Surrogate-model predictions

Formula, Symmetry, System, Method, Result
monoclinic HfO2, P21/c, K_Hf-Y_Hf pair, ML-HSE06, defect-pair binding energy for K_Hf(-3) + Y_Hf(-1) → K_Hf–Y_Hf(-4) -0.53 eV
zinc-blende CdTe, -, complex of substitutional In on the Cd sublattice and a Be interstitial, ML-HSE06, complex binding energy with E_F at mid-gap -0.66 eV
rhombohedral LaAlO3, -, Ag on La's site next to Si on Al's site, surrogate HSE06, binding energy of the pair in charge state +1 0.21 eV
wurtzite GaN, -, S_N-Cl_i pair, ML-estimated HSE06, reaction energy gain for S_N(+1) + Cl_i(+1) → S_N–Cl_i(+2) -0.6 eV